Within ML-r²SCAN, a-Se34Te26Sb23Ge17 (remark: a learned potential made the glass) is found to have a static dielectric constant ε0 of 24.9.
a-GeO2-Al2O3-CaO (molar ratio 69:14.9:16.1) was studied in ML-r²SCAN (remark: a learned potential made the glass), where its static dielectric constant ε0 equals 8.2.
Within ML-r²SCAN, amorphous Zn56Hf24In20 oxide (remark: a learned potential made the glass) is found to have a static dielectric constant ε0 of 15.8.
Within ML-r²SCAN, a-P2O5-SiO2-B2O3 (molar ratio 27.6:50.7:21.6) (remark: a learned potential made the glass) is found to have a static dielectric constant ε0 of 4.16.
a-B0.79Al0.21O0.21N0.86 was studied in ML-r²SCAN (remark: a learned potential made the glass), where its static dielectric constant ε0 equals 6.88.
Within ML-r²SCAN, a-PbO-Ga2O3 (molar ratio 79.5:20.5) (remark: a learned potential made the glass) is found to have a static dielectric constant ε0 of 17.7.
Within ML-r²SCAN, a-ZrO2-P2O5-La2O3 (molar ratio 75.8:13.7:10.6) (remark: a learned potential made the glass) is found to have a static dielectric constant ε0 of 18.1.
Within ML-r²SCAN, a-P2O5-B2O3-SiO2 (molar ratio 33.9:31.4:34.7) (remark: a learned potential made the glass) is found to have a static dielectric constant ε0 of 4.23.
a-As59Se41 was studied in ML-r²SCAN (remark: a learned potential made the glass), where its static dielectric constant ε0 equals 12.2.
amorphous Zn65In30W5 oxide was studied in ML-r²SCAN (remark: a learned potential made the glass), where its static dielectric constant ε0 equals 15.0.
a-Ta2O5-Bi2O3-TiO2 (molar ratio 42.3:37.8:19.8) was studied in ML-r²SCAN (remark: a learned potential made the glass), where its static dielectric constant ε0 equals 25.3.
amorphous Zr61Y22Hf17 oxide was studied in ML-r²SCAN (remark: a learned potential made the glass), where its static dielectric constant ε0 equals 22.3.
Within ML-r²SCAN, a-Se52Si41Ge7 (remark: a learned potential made the glass) is found to have a static dielectric constant ε0 of 8.5.
amorphous N36Si54O10 at 3.077 g/cm³ was studied in ML-r²SCAN (remark: a learned potential made the glass), where its static dielectric constant ε0 equals 11.8.
Within ML-r²SCAN, amorphous Zn81Ba19 oxide (remark: a learned potential made the glass) is found to have a static dielectric constant ε0 of 12.9.
amorphous Si58Co42 oxynitride with 41% N was studied in ML-r²SCAN (remark: a learned potential made the glass), where its static dielectric constant ε0 equals 8.8.